## Cu9Au2Zn (space group I4/mmm)
ML-r²SCAN+rVV10 results
predicted band gap: 0.00 eV

## Y3HfFePt3Sb4 (space group R3m), (01-12) surface
ML-r²SCAN+rVV10 results
γ_surf: 1.52 J/m2

## Y3Bi5O12 (space group P212121), T/K = 300
ML-r²SCAN+U+rVV10 results
isotopically pure lattice thermal conductivity: 1.49 W/m·K

## Be2Ge2As3P (space group C2), V_{As}
ML-DFT-HSE06 results
remark: further charges may be stable
(+/0) charge transition level above the VBM: 0.37 eV

## Li2YRhO4 (space group P4122), neutral O vacancy, O-rich
ML-DFT-r2SCAN results
E_form: 3.85 eV

## K2ZrGeSe4 (space group P2/m)
ML-DFT-HSE06 results
predicted band gap: 0.78 eV

## P3Se4 (space group I4/mmm)
ML-r²SCAN, quasi-harmonic to first order results
r²SCAN orientation-averaged coefficient of linear thermal expansion at room temperature: 22.0 10⁻⁶/K

## Ti3SnC2 (space group P63/mmc)
ML-DFT-r2SCAN results
bulk resistivity at room temperature: 15.6 uOhm cm

## CrMnRhGa (space group F-43m)
ML-DFT-r2SCAN results
bulk resistivity at room temperature: 22.4 uOhm cm

## GaCr on amorphous HfSiO4
ML-DFT-r2SCAN results
remark: a learned potential made the glass; this method failed a lab check
metal gate effective work function: 4.27 eV

## BeSiBiP (space group Cc)
ML-DFT-r2SCAN results
conduction-band effective mass: 0.33 m_0

## IrSbO5 (space group P4/nmm)
ML-r²SCAN+rVV10 results
predicted band gap: 0.00 eV

## LaSbO (space group P4/nmm)
ML-r²SCAN+rVV10 results
shear modulus: 35.9 GPa

## film of YGa on GaSb(100)
ML-DFT-r2SCAN results
interface energy per unit area: -0.15 J/m2

## ZrIr2Au2 (space group Cmmm), (010) surface
ML-DFT-r2SCAN results
γ_surf: 0.93 J/m2

## Cd3RaPa2O9 (space group C2)
ML-DFT-r2SCAN results
effective mass of a hole (m*h): 1.83 m_0

## Sr4Zr3O10 (space group I4/mmm)
ML-DFT-r2SCAN results
conduction-band effective mass: 0.62 m_0

## Sc2Pt on AlAs(001)
ML-r²SCAN with HSE06 band edges results
remark: this method failed a lab check
electron injection barrier: 0.52 eV

## film of Nb2Se3 on Ge(110)
ML-DFT-r2SCAN results
interface energy per unit area: 0.88 J/m2

## HfO2 with a crystalline Bi3Tc overlayer, with 7 interfacial O atoms per nm²
ML-DFT-r2SCAN results
remark: a learned potential made the glass
work of separation with slabs frozen at the interface geometry: 2.08 J/m2

## K4Mg2CdHgAs4 (space group P1), Hg_{As}
ML-DFT-HSE06 results
remark: further charges may be stable
(+/0) charge transition level above the VBM: 0.77 eV

## Ir(110) contact to 1L ZrS3
ML-r²SCAN+rVV10 with HSE06 band edges results
remark: this method failed a lab check
electron injection barrier: 0.31 eV

## KTa0.25Nb0.75O3/Ba0.5Sr0.5Zr0.75Sn0.25O3 heterojunction (substrate: KTaO3(001))
an ML model of a dielectric-dependent hybrid with spin–orbit coupling results
remark: this method failed a lab check
electron barrier from KTa0.25Nb0.75O3 into Ba0.5Sr0.5Zr0.75Sn0.25O3: 2.73 eV

## β-SiB3(010)/orthorhombic PtF4(110) stack
ML-r²SCAN+rVV10 results
remark: this method failed a lab check
ideal work of separation (W_sep): 4.38 J/m2